Estimates, from a fitted model

Columns: ML-estimated formation enthalpy [eV/at.]; ML-estimated bulk modulus [GPa]; ML-estimated thermal conductivity [W/(m K)]
Rb3Bi1.05Sb0.95Cl9 -1.54 16.7 0.353
Fe<sub>3</sub>Ge<sub>0.94</sub>Ni<sub>0.06</sub> -0.11 137 14.7
Lu<sub>3</sub>PO<sub>7</sub> -3.59 162 2.37
SnH<sub>2</sub> 0.20 10.7 7.4
ordered Rb<sub>1.5</sub>Na<sub>0.5</sub>WO<sub>4</sub> -2.33 31.0 1.20
P-1 Ho<sub>2</sub>S<sub>2</sub>O<sub>9</sub> -2.70 86 3.55
SrGaF<sub>5</sub> -3.51 53 2.06
P4/mmm K<sub>2</sub>CaBr<sub>4</sub> -2.21 16.6 1.30